Every entry in this file is a machine-learned estimate of what the listed functional would return, not a calculated or measured result. Some random noise has been added.

Turning to the interface between barium(110) and molybdenum monocarbide (10-10) containing B at a coverage of 0.83 ML (remark: not checked against measurements), the estimated r²SCAN relaxed separation work amounts to about 2.7 J/m².
In the estimated r²SCAN description of an overlayer of silver(111) on rock salt-type tantalum nitride (001) with 1.2e15 atoms/cm² of N at the buried interface (remark: not checked against measurements), the work of separation after relaxation is about 0.7 J/m².
Estimated r²SCAN work of adhesion (energy per area to part the interface into relaxed surfaces, leaving the impurity where the energy is lower) for a layer of titanium nitride (001) on a substrate of C-terminated ditungsten carbide (110) with a sheet density of 1.0e15 B atoms per cm² sandwiched between them (remark: not checked against measurements): 1.3 J/m².
The estimated r²SCAN functional places the separation energy per unit area (after relaxation, impurity kept on the side that minimizes the energy) for corundum-type gallium oxide (11-20) covered first with 1.3e15 Cl atoms per square centimetre and then with rhodium(001) (remark: not checked against measurements) at 0.4 J/m².
Result for tin(100) deposited over 5.2 atoms of S per square nanometre on Al-terminated vanadium aluminum carbide (0001) (remark: this method has passed no lab check, and failed one on pairs that react), estimated r2SCAN+rVV10 level, relaxed work of separation (cost per unit area of detaching the film, with the impurity on the more favourable face): 0.6 J/m².
The value we adopt for the estimated r2SCAN+rVV10 relaxed separation energy per unit area of titanium(0001) in contact with Ti-terminated pentatitanium trisilicide (10-11) across an interface containing H at a dose of 8.2e14 cm^-2 (remark: this method has passed no lab check, and failed one on pairs that react) is 3.4 J/m².
The short answer is that the estimated r2SCAN+rVV10 impurity-modified work of separation for BaO-terminated barium zirconate (001) coated with ruthenium(0001), with 6.6e14 F atoms per square centimetre at the boundary (remark: this method failed a lab check: a work of adhesion's change between two substrates) is 1.22 J/m².
Estimated r2SCAN+rVV10 relaxed interfacial work of separation for tantalum(110) in contact with yttrium orthoaluminate (100) across an interface containing H at an areal density of 11.8 nm^-2 (remark: this method failed a lab check: a work of adhesion's change between two substrates): 1.7 J/m².
The estimated r²SCAN functional places the relaxed separation energy per unit area for bismuth(0001) in contact with MoN-terminated molybdenum mononitride (11-20) across an interface containing F at a dose of 4.5e14 cm^-2 (remark: not checked against measurements) at 0.4 J/m².
For the zirconium(0001)-on-Ti-terminated titanium diboride (0001) interface carrying N at an areal density of 1.9 nm^-2 (remark: this method has passed no lab check, and failed one on pairs that react), the estimated r2SCAN+rVV10 interfacial work of separation is about 4.4 J/m².
Property: interfacial work of separation; system: the tantalum(110)/palladium silicide (10-11) junction incorporating a sheet density of 1.3e15 Cl atoms per cm² (remark: not checked against measurements); estimated r²SCAN value: 0.3 J/m².
Going by estimated r2SCAN+rVV10, the relaxed adhesion energy (work per area to split the interface, minimized over which surface keeps the impurity) for the interface between indium(101) and molybdenum monocarbide (10-11) containing N at a dose of 7.3e14 cm^-2 (remark: this method has passed no lab check, and failed one on pairs that react) should be 1.5 J/m².
The estimated r2SCAN+rVV10 data give the film-substrate work of separation (including relaxation, with the impurity remaining on the surface where it is more stable) for iridium(001) in contact with TiO2-terminated barium titanate (001) across an interface containing Mn at a coverage of 0.44 ML (remark: this method failed a lab check: a work of adhesion's change between two substrates) as about 3.20 J/m².
The relaxed separation work that estimated r²SCAN assigns to the interface between tin(100) and lanthanum gallate (120) containing a sheet density of 1.1e15 N atoms per cm² (remark: not checked against measurements) is 0.2 J/m².
Method: estimated r2SCAN+rVV10; property: work of adhesion (energy per area to part the interface into relaxed surfaces, leaving the impurity where the energy is lower); structure: the interface between titanium nitride (001) and rutile-type titanium dioxide (100) containing 3.7 atoms of C per square nanometre (remark: this method failed a lab check: a work of adhesion's change between two substrates); value: about 1.5 J/m².
